Estimates for ideal, clean interfaces

estimated r2SCAN+rVV10 run on film of CsCl-type YAg(111) on rhombohedral diyttrium carbide (0001) finished: separation work = 2.07 J/m^2
estimated r2SCAN+rVV10 run on Fm-3m CdO(100) on R-3 Y6WO12(01-12) finished: separation work = 1.09 J/m^2
estimated r2SCAN+rVV10 run on film of orthorhombic dinickel silicide (101) on hexagonal AuSn(10-10) finished: separation work = 2.07 J/m^2
estimated r2SCAN+rVV10 run on film of tetragonal InGaSb2(001) [zincblende (100)] on rhombohedral copper aluminum oxide (01-12) finished: separation work = 0.46 J/m^2
estimated r2SCAN+rVV10 run on film of orthorhombic AuSn4(001) on hexagonal copper scandium oxide (10-10) (remark: this method failed a lab check: work of separation) finished: separation work = 0.59 J/m^2
estimated r2SCAN+rVV10 run on P42/mnm MoO2(100) on Fm-3m TbAs(100) finished: separation work = 1.09 J/m^2
estimated r2SCAN+rVV10 run on film of hexagonal YGa2(10-11) on hexagonal SrAg5(11-21) finished: separation work = 1.85 J/m^2
estimated r2SCAN+rVV10 run on film of layered hexagonal MgMoN2(10-12) on hexagonal copper aluminum oxide (10-10) finished: separation work = 1.65 J/m^2
estimated r2SCAN+rVV10 run on film of fcc copper(111) on cubic YMg(100) finished: separation work = 2.72 J/m^2
estimated r2SCAN+rVV10 run on Fm-3m Pt(100) on Pa-3 MgSe2(110) (remark: this method failed a lab check: work of separation) finished: separation work = 2.39 J/m^2
estimated r2SCAN+rVV10 run on film of CsCl-type TbMg(110) on MgCu2-type YPt2(110) finished: separation work = 3.17 J/m^2
estimated r2SCAN+rVV10 run on film of hexagonal Zr5Al3C(10-10) on GdFeO3-type SRO(010) finished: separation work = 4.34 J/m^2
estimated r2SCAN+rVV10 run on film of hexagonal Nb3Se4(10-10) on trigonal nickel ditelluride (0001) finished: separation work = 1.11 J/m^2
estimated r2SCAN+rVV10 run on film of cubic SnF3(110) on cubic zinc gallate (110) finished: separation work = 1.14 J/m^2
estimated r2SCAN+rVV10 run on film of rhombohedral Ba2PCl(01-12) on rhombohedral alumina(0001) finished: separation work = 1.46 J/m^2
estimated r2SCAN+rVV10 run on film of cubic SrMg(110) on face-centered cubic platinum(110) finished: separation work = 3.76 J/m^2
estimated r2SCAN+rVV10 run on film of cubic TiRu(100) on cubic gallium phosphide (110) (remark: this method failed a lab check: work of separation) finished: separation work = 3.09 J/m^2
estimated r2SCAN+rVV10 run on film of cubic thorium mononitride (110) on tetragonal tungsten monoboride (001) finished: separation work = 2.6 J/m^2
estimated r2SCAN+rVV10 run on Sc(0001) on YB6(111) (calcium hexaboride structure) (remark: this method has passed no lab check, and failed one on pairs that react) finished: ideal work of separation (W_sep) = 3.08 J/m^2
estimated r2SCAN+rVV10 run on platinum(001) bonded to Ga-terminated Ti2GaC(0001) (remark: this method has passed no lab check, and failed one on pairs that react) finished: ideal work of separation (W_sep) = 4.88 J/m^2
estimated r2SCAN+rVV10 run on film of monoclinic molybdenum dioxide (10-1) on L12 ScRh3(111) finished: separation work = 2.88 J/m^2
estimated r2SCAN+rVV10 run on film of cubic ruthenium aluminide (111) on orthorhombic Ru2Si(100) finished: separation work = 6.2 J/m^2
estimated r2SCAN+rVV10 run on film of α-Co2Si(001) on cubic hafnium nitride (100) finished: separation work = 2.98 J/m^2
estimated r2SCAN+rVV10 run on AgMg(110) bonded to vanadium carbide (110) (remark: this method has passed no lab check, and failed one on pairs that react) finished: ideal work of separation (W_sep) = 2.87 J/m^2